# Machine-learning estimates for real and hypothetical materials (not calculations)

| Formula | Space group | Theory | Spectral width of the indefinite-permittivity range [eV] |
|---|---|---|---|
| SrLa3Pd4 | P4/mmm | ML-r²SCAN | 0.000 |
| Sc15Ag2Rh5Au3 | P21/m | ML-r²SCAN | 0.000 |
| Sr2Au3InBi4 | P-4m2 | ML-r²SCAN+rVV10 | 0.252 |
| Pt4Ge5 | P-4c2 | ML-r²SCAN | 0.000 |